crystal	symmetry	case	functional	remark	result
amorphous Ge₀.₁₇Si₀.₂₁Se₀.₂₉S₀.₃₃	-	-	an ML model of a learned potential	-	density (d) 2.86 g/cc
Ni₂VMg	P4/mmm	-	ML-DFT (r2SCAN)	without LO-TO splitting	highest phonon wavenumber at q = 0 (without LO–TO splitting) 318 cm⁻¹
K₂PtBr₆ (potassium bromoplatinate)	Pmm2	-	ML-r²SCAN+rVV10	-	CBM effective mass 0.73 m₀
Ta6Ti8Cu2Ni2Pd3	R3m	-	ML-DFT (r2SCAN)	-	formation energy from the elements -0.24 eV per atom
Na3MoO3F3	R3	at 300 K	ML-DFT (r2SCAN)	-	lattice thermal conductivity without isotope scattering 2.08 W/m-K
HfPTe	Pnma	-	ML-r²SCAN+rVV10	without LO-TO splitting	highest phonon wavenumber at q = 0 (without LO–TO splitting) 367 cm⁻¹
stack with a mixed oxide of tin (75%) and vanadium (25%) between amorphous SiO₂ and amorphous HfO₂	-	-	ML-DFT (r2SCAN)	a learned potential made the glass; this method failed a lab check; the HfO2 is largely crystalline	ΔVt -0.080 V
RuAl/ZnO(101̄0) metal-semiconductor junction	-	-	ML-r²SCAN with HSE06 band edges	this method failed a lab check	electron barrier height -0.18 eV
monolayer SnS2 on Pt(110)	-	-	ML-r²SCAN+rVV10	-	rigid work of separation 2.15 J/m^2
Te₃SeO₈(001)/TaAs(101)	-	-	ML-r²SCAN+rVV10	this method failed a lab check	work of separation per unit area 1.44 J/m^2
V2C on GaP(001)	-	-	ML-r²SCAN with HSE06 band edges	this method failed a lab check	electron barrier height 1.12 eV
amorphous Al₀.₅₂La₀.₂₄Sc₀.₁₈Si₀.₀₆O₁.₅₃	-	-	ML-DFT (r2SCAN)	a learned potential made the glass	formation energy per atom (ΔE_f) -3.38 eV per atom